Compound; Space group; Functional; Result
dysprosium orthoborate; P21/m; ML-r2SCAN meta-GGA; distance to the next conduction band 0.38 eV
Ga2Al5; R-3m; ML-r2SCAN meta-GGA; reflectance (550 nm) 91.5 %